Estimated by a model fitted to DFT

Formula  Functional  Remark  Work of separation [J/m²]
Ti₂GaC(101̄0) (P6₃/mmc)/titanium(101̄0) (P6₃/mmc)  ML-predicted r2SCAN+rVV10  -  3.55
Tl(0001) on LiGaO2(100) (β-NaFeO2 structure)  ML-predicted r2SCAN+rVV10  this method failed a lab check: a work of adhesion's change between two substrates  0.95
yttrium disilicide (001) (I4₁/amd)/TaRu(111) (P4/mmm)  ML-predicted r2SCAN+rVV10  -  4.51
ZrW₂(100) (Fd3̄m)/calcium stannate (100) (Pnma)  ML-predicted r2SCAN+rVV10  this method failed a lab check: work of separation  3.31
diyttrium carbide (0001) (R3̄m)/discandium carbide (0001) (P3̄m1)  ML-predicted r2SCAN+rVV10  -  1.98
CoAl(110) on LiTaO3(10−10) (lithium niobate structure)  ML-predicted r2SCAN+rVV10  this method failed a lab check: a work of adhesion's change between two substrates  1.35
niobium diselenide (0001) (P6₃/mmc)/copper(I) iodide (101̄0) (P6₃mc)  ML-predicted r2SCAN+rVV10  this method failed a lab check: work of separation  0.19
Pnma SrNbO3(010) on P4/mmm NbIr(110)  ML-predicted r2SCAN+rVV10  -  3.82
LuRh₂(111) (Fd3̄m)/YNi₂(111) (Fd3̄m)  ML-predicted r2SCAN+rVV10  -  4.81
indium antimonide (110) (F4̄3m)/lanthanum tantalate (100) (P2₁/c)  ML-predicted r2SCAN+rVV10  -  0.45
barium triselenide (101) (P4̄2₁m)/lead sulfide (111) (Fm3̄m)  ML-predicted r2SCAN+rVV10  -  0.5
TiIr₃(111) (Pm3̄m)/titanium dioxide (101) (P4₂/mnm)  ML-predicted r2SCAN+rVV10  this method failed a lab check: work of separation  2.22